Neural-network predictions for known or invented materials.

[ML-HSE06+SOC] junction between In0.5625Al0.25Ga0.1875As and In0.25Al0.75As0.25Sb0.75 grown on InAs(001) (remark: this method failed a lab check): hole barrier from the first layer into the second = -0.2 eV
[ML-HSE06+SOC] In0.9375Al0.0625As0.9375Sb0.0625/InAs0.8125Sb0.1875 on GaSb(001) (remark: this method failed a lab check): hole barrier from the first layer into the second = -0.2 eV
[ML-HSE06+SOC] junction between In0.5625Al0.25Ga0.1875As and ZnTe grown on GaAs(001) (remark: this method failed a lab check): hole barrier from the first layer into the second = -0.3 eV
[ML-HSE06+SOC] junction between Al0.0625Ga0.9375As0.5625Sb0.4375 and GaAs grown on GaAs(001) (remark: this method failed a lab check): hole barrier from the first layer into the second = 0.6 eV
[ML-HSE06+SOC] junction between Si1−xGex (x = 0.75) and Hg0.5Zn0.375Mg0.125S grown on GaP(001) (remark: this method failed a lab check): hole barrier from the first layer into the second = 1.4 eV
[ML-HSE06+SOC] junction between AlAs1−xPx (x = 0.0625) and ZnSe1−xTex (x = 0.3125) grown on GaAs(110) (remark: this method failed a lab check): hole barrier from the first layer into the second = -0.1 eV
[ML-HSE06+SOC] In0.9375Ga0.0625As0.3125P0.6875/InP on InP(001) (remark: this method failed a lab check): hole barrier from the first layer into the second = 0.2 eV
[ML-HSE06+SOC] junction between InxAl1−xP (x = 0.625) and In0.1875Al0.8125As0.75Sb0.25 grown on GaAs(001) (remark: this method failed a lab check): hole barrier from the first layer into the second = -0.7 eV
[ML-HSE06+SOC] junction between In0.1875Ga0.8125P0.8125Sb0.1875 and AlAs grown on AlAs0.75Sb0.25(001) (remark: this method failed a lab check): hole barrier from the first layer into the second = 0.5 eV
[ML-HSE06+SOC] junction between InxAl1−xAs (x = 0.0625) and In0.5625Al0.4375As0.5Sb0.5 grown on InP(001) (remark: this method failed a lab check): hole barrier from the first layer into the second = -0.8 eV
[ML-HSE06+SOC] junction between Zn0.625Cd0.375S0.125Se0.875 and Si1−xSnx (x = 0.0625) grown on Si(001) (remark: this method failed a lab check): hole barrier from the first layer into the second = -0.7 eV
[ML-HSE06+SOC] junction between In0.125Ga0.875As0.125Sb0.875 and InxAl1−xP (x = 0.875) grown on GaSb(001) (remark: this method failed a lab check): hole barrier from the first layer into the second = 0.8 eV